Surrogate-model predictions for known or invented materials (not calculations).

Crystal, Symmetry, Functional, Remark, Result
BL V2GePt4, -, ML-r2SCAN+rVV10, this method failed a lab check, separation work 0.438 J m-2
"glassy Ag–Si–Te (14 at.% Ag, 15 at.% Si and 71 at.% Te)", -, ML-r2SCAN with HSE06's shift, a learned potential made the glass; this method failed a lab check, estimated Tauc gap 0.47 eV
"glassy silicon aluminum titanium oxide (Al/(Si+Al+Ti) = 0.15, Ti/(Si+Al+Ti) = 0.04)", -, ML-r2SCAN+rVV10, a learned potential made the glass, E 69 GPa
Nb2Au3Si2, R3m, ML-r2SCAN, -, formation energy per atom -0.21 eV/atom